non-crystalline In$_{0.8}$Sc$_{0.2}$O$_{1.5}$ was studied in ML-HSE06 (remark: a learned potential made the glass), where its estimated E$_{g}$ including tail states equals 3.47 eV.
Within ML-HSE06, Si20H12Cd3N14S6 in P-1 is found to have an estimated energy gap of 2.95 eV.
Within ML-r2SCAN+rVV10 with HSE06 band edges, single-layer Sb$_{2}$Te$_{3}$ contacted by AuIn$_{2}$(111) (remark: this method failed a lab check) is found to have an n-type Schottky barrier of -0.23 eV.
Within ML-r2SCAN+rVV10 with HSE06 band edges, the LaOBr(001)/TiN(001) interface is found to have an n-type Schottky barrier of 0.48 eV.
The (12-32) face of Al3 Co1 In2 in R-3m was studied in ML-r2SCAN, where its work function Φ equals 4.18 eV.
a film of AuSn on SiGe(001) was studied in ML-r2SCAN, where its interface energy equals 0.69 J/m^2.
the junction between β-(Al$_{x}$In$_{1-x}$)$_{2}$O$_{3}$ (x = 0.75) and β-Ga$_{2}$O$_{3}$, (010) orientation, at the in-plane lattice constant of β-AlGaO$_{3}$ was studied in an ML model of a dielectric-dependent hybrid with spin–orbit coupling (remark: this method failed a lab check), where its valence band lineup (β-Al$_{1.5}$In$_{0.5}$O$_{3}$ measured from β-Ga$_{2}$O$_{3}$) equals -0.19 eV.
Within ML-r2SCAN+D4, the (0001) face of S1 Sc2 Se2 in R-3m is found to have a VBM depth below vacuum of 6.62 eV.
Within ML-r2SCAN+rVV10, the NaCl(100) [Fm-3m]/CdSe(0001)B [P6$_{3}$mc] interface, coincidence cell 2 (remark: this method failed a lab check) is found to have a work of separation W$_{sep}$ of 0.34 J/m^2.
Within ML-r2SCAN, the (110) surface of NbPtAl in Imma is found to have an E$_{surf}$ of 2.33 J/m^2.
non-crystalline Hf$_{0.38}$Si$_{0.31}$Ta$_{0.31}$O$_{x}$N$_{y}$ (N/(N+O) = 0.38) was studied in ML-r2SCAN (remark: a learned potential made the glass), where its static dielectric constant equals 16.9.
Within ML-r2SCAN+rVV10, Ca3 In2 Se3 Te3 in R3 (remark: without LO-TO splitting) is found to have a highest Γ-point phonon frequency of 239 1/cm.